orthorhombic Al₄Si₃O₁₂ in Cmc2₁, calculated at 300 K
functional: ML-r2SCAN
κ_lat without phonon-isotope scattering: 13.5 W/(m K)

film of Ti₂AlN(0001) on AlAs(110)
functional: ML-r²SCAN+rVV10 with HSE06 band edges
remark: this method failed a lab check
electron injection barrier: 0.54 eV